# Neural-network predictions for real and hypothetical materials

* monolayer ZrSe3 on As(01-12): ML-r2SCAN+rVV10 unrelaxed work of separation 0.4 J/m²
* 1L Sb<sub>2</sub>Te<sub>3</sub>/Pd(110): ML-r2SCAN+rVV10 unrelaxed work of separation 2.6 J/m²
* monolayer SnSe on PtTe: ML-r2SCAN+rVV10 unrelaxed work of separation 0.4 J/m²
* 1L Bi<sub>2</sub>Te<sub>3</sub>/ZrSiS: ML-r2SCAN+rVV10 unrelaxed work of separation 0.3 J/m²
* 1L SnSe<sub>2</sub>/Pt(100): ML-r2SCAN+rVV10 unrelaxed work of separation 3.2 J/m²
* monolayer TiS3 on Pt(111): ML-r2SCAN+rVV10 unrelaxed work of separation 1.6 J/m²
* 1L WSe<sub>2</sub>/Ni(111): ML-r2SCAN+rVV10 unrelaxed work of separation 1.1 J/m²
* monolayer WS2 on Os(0001): ML-r2SCAN+rVV10 unrelaxed work of separation 1.3 J/m²
* 1L MoSe<sub>2</sub>/Zr(0001): ML-r2SCAN+rVV10 unrelaxed work of separation 2.2 J/m²
* 1L MoSSe (Se side down)/ZrSiS: ML-r2SCAN+rVV10 unrelaxed work of separation 0.3 J/m²
* monolayer MoSe2 on VSe2: ML-r2SCAN+rVV10 unrelaxed work of separation 0.3 J/m²
* 1L BiOCl/Au(111): ML-r2SCAN+rVV10 unrelaxed work of separation 0.4 J/m²
* 1L ZrNCl/1T-TaS<sub>2</sub>: ML-r2SCAN+rVV10 unrelaxed work of separation 0.2 J/m²
* 1L MoTe<sub>2</sub>/Nb<sub>2</sub>CS<sub>2</sub>: ML-r2SCAN+rVV10 unrelaxed work of separation 0.4 J/m²
* 1L PtS<sub>2</sub>/1T-TaSe<sub>2</sub>: ML-r2SCAN+rVV10 unrelaxed work of separation 0.3 J/m²
* 1L MoS<sub>2</sub>/VS<sub>2</sub>: ML-r2SCAN+rVV10 unrelaxed work of separation 0.3 J/m²
* 1L α-In<sub>2</sub>Se<sub>3</sub> (octahedral In down)/Re(0001): ML-r2SCAN+rVV10 unrelaxed work of separation 2.9 J/m²
* 1L WSSe (S side down)/Au(111): ML-r2SCAN+rVV10 unrelaxed work of separation 0.6 J/m²
* 1L BiOI/Ta(110): ML-r2SCAN+rVV10 unrelaxed work of separation 0.8 J/m²
* 1L phosphorene/Nb(110): ML-r2SCAN+rVV10 unrelaxed work of separation 5.2 J/m²
* 1L PdSe<sub>2</sub>/Au(100): ML-r2SCAN+rVV10 unrelaxed work of separation 1.0 J/m²
* 1L PdS<sub>2</sub>/Td-MoTe<sub>2</sub>: ML-r2SCAN+rVV10 unrelaxed work of separation 0.3 J/m²
* 1L α-In<sub>2</sub>Se<sub>3</sub> (tetrahedral In down)/Sn(101): ML-r2SCAN+rVV10 unrelaxed work of separation 0.3 J/m²
* monolayer SnSe2 on Co(0001): ML-r2SCAN+rVV10 unrelaxed work of separation 3.3 J/m²